1. CaNiRuO6 in No. 5: ML-r2SCAN+U separation between the lowest conduction band and the next one of the same spin 0.14 eV
2. Gd4O4Se3 in Amm2: ML-r²SCAN separation between the lowest conduction band and the next one of the same spin 0.79 eV
3. Cs2Ni3F8 in No. 12: ML-r2SCAN+U separation between the lowest conduction band and the next one of the same spin 0.02 eV
4. CePaN2Te in No. 107: ML-r²SCAN separation between the lowest conduction band and the next one of the same spin 0.09 eV